Surrogate-model predictions for real and hypothetical materials:

Q: What does ML-r2SCAN+rVV10 with HSE06 band edges give for v_Na in Na3Sb (trisodium antimonide) (space group Fm-3m, no. 225) (defect formation energy minimized over growth conditions) (remark: further charges may be stable)?
A: The defect formation energy at mid-gap is -0.02 eV.

Q: What does ML-r²SCAN give for CaLaMgNbO6 (space group P212121, no. 19)?
A: The estimated band gap is 4.21 eV.

Task: estimate the ML-HSE06 result for B2H5IN6PbS (space group P21/c, no. 14).
Answer: estimated band gap 4.02 eV

Q: What does ML-r²SCAN give for Cu3Fe3Ge2Pd (space group I4mm, no. 107)?
A: The G is 45.5 GPa.

Task: estimate the ML-r2SCAN+U result for InMg2MoO6 (space group P1, no. 1).
Answer: estimated band gap 1.35 eV

Q: What does ML-r2SCAN+rVV10 give for As4Ba2NdNp (space group P2/m, no. 10)?
A: The heat of formation is -1.42 eV atom⁻¹.

Q: What does ML-r²SCAN give for amorphous Zr28.7Ge2.7Hf2O66.7 (remark: a learned potential made the glass)?
A: The dielectric constant κ (static) is 22.4.

Q: What does ML-r²SCAN give for AlBaO6TiY (space group Pc, no. 7)?
A: The estimated band gap is 3.24 eV.

Task: estimate the ML-r²SCAN result for Mo6O20Pb (space group P-1, no. 2) (remark: without LO-TO splitting).
Answer: top zone-centre optical mode 1036 cm-1

Q: What does ML-r2SCAN+rVV10 with HSE06 band edges give for I-42d MgGeP2(001) on I-42m Zr3GeO8(001)?
A: The band offset VBM(MgGeP2) − VBM(Zr3GeO8) is 3.44 eV.

Q: What does ML-HSE06 + SOC give for the Ga0.5625Al0.4375As/Al0.75In0.25As heterojunction, pseudomorphic on InP(001) (remark: this method failed a lab check)?
A: The band offset CBM(In0.25Al0.75As) − CBM(Al0.4375Ga0.5625As) is 0.16 eV.

Q: What does ML-r2SCAN+rVV10 with HSE06 band edges give for RbCaF3(100) on a CuInTe2(001) substrate?
A: The band offset VBM(RbCaF3) − VBM(CuInTe2) is -3.47 eV.

Task: estimate the ML-r²SCAN result for SiSn2W2 (space group Immm, no. 71).
Answer: Drude plasma frequency 4.37 eV

Task: estimate the ML-r²SCAN result for Tm on ZnO(10-10).
Answer: interfacial energy per unit area (γ_int) -7.10 J/m²

Task: estimate the ML-r²SCAN result for the C3Mo2Zr2 (001) surface (space group C2/m, no. 12).
Answer: r²SCAN ΔE_ads(S) -3.10 eV

Task: estimate the ML-r2SCAN with hybrid band edges result for amorphous P2O5 on monolayer MoTe2 (remark: a learned potential made the glass; this method failed a lab check).
Answer: conduction band offset (barrier for electrons) 1.96 eV

Q: What does ML-r2SCAN+rVV10 with HSE06 band edges give for TbZn(110) on top of Ag3PSe4(010) (remark: this method failed a lab check; 4f levels left out)?
A: The φ_Bn is 0.50 eV.

Task: estimate the ML-r²SCAN result for LiCa2IO6 (space group R-3).
Answer: ε_∞ (r2SCAN) 3.33

Task: estimate the ML-r2SCAN with HSE06 band edges result for Sn_Lu in Ge2LuNaO8 (space group C2/c, no. 15) (defect formation energy minimized over growth conditions) (remark: further charges may be stable).
Answer: defect formation energy at mid-gap 0.69 eV

Task: estimate the ML-r2SCAN+rVV10 with HSE06 band edges result for Nb(110) on ThO2(111) (fluorite structure).
Answer: φ_Bn 1.70 eV

Q: What does ML-HSE06 give for Pt2Te2Se (space group R-3m)?
A: The estimated band gap is 0.00 eV.

Task: estimate the ML model of a dielectric-dependent hybrid + SOC result for the Ba0.5Pb0.5Zr0.5Sn0.5O3/KNbO3 heterojunction, pseudomorphic on SrTiO3(001) (remark: this method failed a lab check).
Answer: band offset VBM(Ba0.5Pb0.5Zr0.5Sn0.5O3) − VBM(KNbO3) 0.59 eV

Q: What does ML-r²SCAN give for v_In[0] in ordered YIn1.5Ga1.5Ir2Rh2 (space group P-6, no. 174) (μ_In at the In-rich limit)?
A: The E_f is 2.45 eV.

Task: estimate the ML-r2SCAN+rVV10 result for monolayer SnS on Rh(100).
Answer: unrelaxed work of adhesion 3.02 J/m²